Estimated by a model fitted to DFT

Formula; Space group; System; Method; Migration barrier [eV]
4H-silicon carbide; No. 186; diffusion of Si-site I via Si vacancies, 1+ charge state; estimated r2SCAN; 5.6
cadmium telluride; -; interstitial Ge (Ge_i) diffusion, 2- charge state; ML-estimated r2SCAN; 0.83
zinc telluride; -; interstitial Zr (Zr_i) diffusion, 1+ charge state; ML-r2SCAN; 1.56
zinc-blende ZnS; No. 216; interstitial As (As_i) diffusion, 1- charge state; ML-estimated r2SCAN; 0.76
SnO2; P42/mnm; Si migration by the interstitial mechanism, rutile, charge +2; ML-estimated r2SCAN; 1.28
monoclinic hafnium oxide; No. 14; interstitial Sr (Sr_i) diffusion, 2+ charge state; surrogate HSE06; 2.43
wurtzite beryllium oxide; No. 186; diffusion of Be-site Sc via Be vacancies, 1- charge state; ML-predicted r2SCAN; 2.32
ZrO2; P21/c; Fe migration by the vacancy mechanism, monoclinic, on Zr's site, paired with a vacancy of Zr, charge -3; surrogate r2SCAN; 2.76